Formula	Space group	System	Theory	Remark	Result
HgAg₂GeTe₂S₂	C2, #5	Li(Hg) defect, in the growth regime where the defect forms most readily	ML-r²SCAN+rVV10 with HSE06 band edges	further charges may be stable	defect formation energy E^f for a mid-gap Fermi level 0.31 eV
KCuZnTiSe3S	P1	O on S's site	an ML model of the study of a defect (r²SCAN, against HSE06's band edges, with one trapped carrier's self-interaction removed)	further charges may be stable	defect formation enthalpy at mid-gap EF under the growth conditions most favourable to the defect 1.02 eV
KBiP2Se6	P21	interstitial Cu	an ML model of the study of a defect (r²SCAN, against HSE06's band edges)	further charges may be stable	defect formation enthalpy at mid-gap EF under the growth conditions most favourable to the defect 0.75 eV
MgB9N	R-3m	C on N's site, in the growth that favours it most	ML-r²SCAN with HSE06 band edges	further charges may be stable	defect formation energy E^f for a mid-gap Fermi level 0.21 eV
Bi₂MgBa₂	Cmc2₁, #36	Na(Mg) defect, in the growth regime where the defect forms most readily	ML-r²SCAN+rVV10 with HSE06 band edges	further charges may be stable	defect formation energy E^f for a mid-gap Fermi level 0.27 eV
In₄CdAs₄S	R3m, #160	Hᵢ defect	an ML model of the study of a defect (r²SCAN+rVV10, against HSE06's band edges)	further charges may be stable	defect formation enthalpy at mid-gap EF under the growth conditions most favourable to the defect 1.25 eV
Y₄BaSi₅O₁₇	P2₁/m, #11	Dy(Y) defect, in the growth regime where the defect forms most readily	ML-r²SCAN with HSE06 band edges	further charges may be stable	defect formation energy E^f for a mid-gap Fermi level -0.01 eV
Ni₉V₂Ta₄O₂₄	C2/m, #12	Cl(O) defect, in the growth regime where the defect forms most readily	ML-r²SCAN with HSE06 band edges	further charges may be stable	defect formation energy E^f for a mid-gap Fermi level 1.16 eV
Cu₂Mg₂Sr₃As₄	P-3m1, #164	Zn(Cu) defect, in the growth regime where the defect forms most readily	ML-r²SCAN with HSE06 band edges	further charges may be stable	defect formation energy E^f for a mid-gap Fermi level 0.71 eV
Sr₆Sb₂AsP	P2₁/c, #14	Sb(As) defect, in the growth regime where the defect forms most readily	ML-r²SCAN+rVV10 with HSE06 band edges	further charges may be stable	defect formation energy E^f for a mid-gap Fermi level 0.47 eV
C32H36N2	P-1	N on H's site, in the growth that favours it most	ML-r²SCAN with HSE06 band edges	further charges may be stable	defect formation energy E^f for a mid-gap Fermi level 0.55 eV
Ag₃S₂O₇	P-1, #2	In(O) defect	an ML model of the study of a defect (r²SCAN, against HSE06's band edges, with one trapped carrier's self-interaction removed)	further charges may be stable	defect formation enthalpy at mid-gap EF under the growth conditions most favourable to the defect 3.81 eV